Estimates, from a fitted model

Columns: ML-estimated band gap energy [eV]; ML-estimated Debye temperature [K]
orthorhombic SiAg$_2$Se$_{0.1}$S$_{2.9}$ (Cmc2$_1$, No. 36) 2.67 220
Ho$_3$Ce$_{0.96}$Eu$_{0.04}$S$_6$ 1.48 284
Ca$_{0.005}$In$_{1.995}$Se$_3$ 1.77 178
Y$_3$Li$_{0.1}$Ag$_{0.9}$GeSe$_7$ 1.89 237
Si$_{2.88}$Zr$_{0.12}$N$_4$ 5.01 907
Al$_{0.97}$In$_{0.03}$N 5.65 904
Zn$_{0.7}$Mg$_{0.3}$WO$_4$ 3.89 388
Sc$_6$Re$_{0.2}$Ru$_{0.8}$O$_{12}$ 2.25 567
rhombohedral LiTm$_{0.96}$Pd$_{0.04}$S$_2$ (R$\bar{3}$m, No. 166) 2.88 313
Rb$_2$SSi$_4$O$_{12}$ 7.48 443
Cu$_{0.45}$Ag$_{0.5}$Al$_{0.25}$Lu$_{0.75}$Se$_2$ 1.92 208
Y4Ti(PO)4 0.49 420
Ba$_2$YGaS$_5$ 3.12 270
Y4BiGaS9 1.99 292
La$_6$AlGa$_4$N$_{11}$ 2.80 415
Mg$_{2.6}$Ba$_{2.4}$SeTe$_4$ 2.49 196
tetragonal CeOCaSe$_2$ (P4/nmm, No. 129) 1.72 248
Fe$_{0.9}$V$_{0.1}$F$_3$ 2.93 365
AgCuHgSnTe$_4$ 0.39 165
As2BaO6 5.01 413
Ba(MoO3)2 1.65 337
sodium nickel orthophosphate 4.58 557
Y$_4$Sc$_2$O$_9$ 5.67 538
Tl2Cd3Se4 1.70 147